Rough figures, taken from calculations and perturbed at random.

As for migration of the Se_Te–V_Te pair in zinc telluride (F-43m, zinc-blende, net charge 0), the migration barrier for 3D percolation with approximate r2SCAN comes out at about 1.9 eV.
Approximate r2SCAN migration barrier in the (0 0 1) plane for migration of the B_C–V_C pair in silicon carbide (P6_3mc, 4H, singly positive): 5.27 eV.
Approximate HSE06 predicts the migration barrier for 3D percolation for gallium diffusing interstitially in indium phosphide (F-43m, zinc-blende, triply positive) to be 0.9 eV.
We consider copper diffusing interstitially in zinc telluride (F-43m, zinc-blende, singly positive), for which the approximate HSE06 migration barrier for 3D percolation is about 0.33 eV.
